However they are worded, all statements below give machine-learned estimates of the named method's results, not calculations or measurements. Some random noise has been added.

When an interface holding Cl at a dose of 1.2e15 cm^-2 between Mg(0001) and YSi(010) (remark: not checked against measurements) is treated with surrogate r2SCAN meta-GGA, the film-substrate work of separation (including relaxation, with the impurity remaining on the surface where it is more stable) is 0.67 J m⁻².
The surrogate r2SCAN meta-GGA prediction for the impurity-modified work of separation of a layer of Ag(111) on a substrate of OsO₂(101) with an amount of H equivalent to 0.15 ML sandwiched between them (remark: not checked against measurements) is 0.7 J m⁻².
The table lists the surrogate r2SCAN meta-GGA interfacial dopant segregation energy for N on the Si sublattice where IrSi meets SiGe(110) (remark: an idealized interface) as -2.0 eV.
This section concerns the Zn-Ti pair (Zn(i)–Ti(i)) in wurtzite ZnO (P63mc), whose binding energy of the complex (positive if bound) for neutral pair from neutral constituents in surrogate HSE06 hybrid DFT is 0.48 eV.
What does surrogate HSE06 hybrid DFT give for the association energy (isolated defects minus complex) for neutral pair from neutral constituents of an interstitial Fe atom neighboring an interstitial B atom in rutile (TiO2)? about -1.4 eV.
The surrogate HSE06 hybrid DFT value of the binding energy (positive if they attract) (between neutral defects) for the F_Te–In_Cd center in cubic CdTe is 0.4 eV.
The surrogate HSE06 hybrid DFT data give the pair binding energy (> 0 is attractive) for neutral defects for a pair made of the nickel interstitial and the scandium interstitial (Ni<sub>i</sub>–Sc<sub>i</sub>) in wurtzite aluminum nitride as 2.01 eV.
For a system consisting of the interface between W(110) and CaF₂(111) containing a sheet density of 1.2e15 Cr atoms per cm² (remark: this method failed a lab check: a work of adhesion's change between two substrates), the surrogate r2SCAN+rVV10 work of separation after relaxation is 1.0 J m⁻².
We consider a single Se atom replacing Si at the plane of contact between Er₂Pt (relaxed from COD 1524412) and Si(001) (remark: an idealized interface), for which the surrogate r2SCAN meta-GGA dopant segregation energy is -2.9 eV.
Our surrogate r2SCAN+rVV10 estimate of the work of adhesion (energy per area to part the interface into relaxed surfaces, leaving the impurity where the energy is lower) for an overlayer of Ag(111) on SrO-terminated SrTiO₃(001) with 5.5e14 atoms/cm² of Zr at the buried interface (remark: this method failed a lab check: a work of adhesion's change between two substrates) is about 2.4 J m⁻².
